Rough figures, taken from calculations and perturbed at random

compound; symmetry; case; functional; E_c − ε(2+/1+) [eV]
4H-SiC; P63mc; Ge on Si's site next to O on C's site; approximate HSE06; 1.96